Estimates, from a fitted model

# ML-estimated electron affinity [electron-volts]; ML-estimated heat conductivity [W/(m K)]; ML-estimated band gap [electron volts]; ML-estimated highest optical phonon frequency [cm⁻¹]
As₂Cl₁₀N₃SSb: 3.9 0.80 2.9 1100
H₈AuC₂BrN₄O₂: 3.8 1.2 3.1 3500
Ne₀.₉₅Mo₀.₀₅: 0.32 3.7 13.4 1200
Ag₄S₃Tl: 3.9 0.79 1.1 280
chlorine monofluoride: 4.1 1.8 3.7 640
CuSbS₁.₉₇O₀.₀₃: 3.4 1.3 1.4 370
Rb0.1K0.9F: -0.53 3.1 10.2 220
CdGa₂Se₄Te₄W₂: 4.6 1.3 0.9 290
Tl2Sn2O5: 2.5 2.9 2.9 660
Rb2AgBi0.07Sb0.93Br6: 3.8 0.39 2.1 190
TaS₀.₇₈₄N₁.₁₇₆: 4.9 11 1.5 760
PSI: 3.9 2.0 2.3 510
Ag2H12C3S3N6Cl2: 2.8 0.76 3.9 3400
CsNi: 1.9 3.1 1.5 300
SnH₅CI₀.₃Br₂.₇N₂ (Pm3̄m, no. 221): 3.7 1.1 2.4 3000
MgAlGeH6Br3: 2.4 1.4 4.5 1900
GeBH₃CNCl₃: 2.8 1.3 4.2 2900
Tl₀.₉₂Cs₀.₀₈I: 2.7 0.31 2.7 70
Zn₀.₁Al₀.₉N: 1.7 25 5.5 810
Cl₁₃CsW₂: 4.8 1.0 2.5 440
AgAsRb₂S₄: 3.0 0.62 2.2 430
rubidium tin trichloride: 2.7 0.65 3.4 200
STe: 4.4 1.9 1.4 320
SiH₆CNCl₃: 1.9 1.3 5.9 3000